Learned estimates of DFT results for real and hypothetical materials (not first-principles results).

ML-DFT (r2SCAN) run on Br3Cl3Nb3SeTe (No. 156) finished: electronic dielectric permittivity εel (r2SCAN meta-GGA) = 6.79
ML-HSE06+SOC run on CdSSe (Se fraction 0.875)/InGaAs (In fraction 0.125) interface on GaSb(001) (remark: this method failed a lab check) finished: conduction band discontinuity ΔEc (positive if higher in In0.125Ga0.875As) = -0.12 eV
ML-r2SCAN with HSE06 band edges run on Be3Cd3S4Se2 (No. 2), antisite Be on the Cd sublattice (BeCd) (remark: further charges may be stable) finished: ε(+/0) − Ev = 0.03 eV
ML-r2SCAN+rVV10 run on RuAl (110) on top of SnO2 (101) (remark: this method failed a lab check) finished: ideal work of separation (W_sep) = 2.58 J m-2